Machine-learning estimates, not calculations

surrogate r2SCAN+rVV10 gives TiO(20-1) with a Sc2C(0001) overlayer a work of separation of 2.07 J/m².
surrogate r2SCAN+rVV10 predicts that ZrW2(110) with a Nb3Sn(100) overlayer has a work of separation of 4.65 J/m².